Approximate values from a learned model for materials that may not exist (not simulated directly):

[ML-r²SCAN] NdV3O9 in C2221: effective mass of electrons = 3.9 m₀
[ML-r2SCAN+rVV10] Na₂CeCl₆(0001) slab in P3̄m1, from the bulk band edges: E_vac − E_VBM = 8.38 eV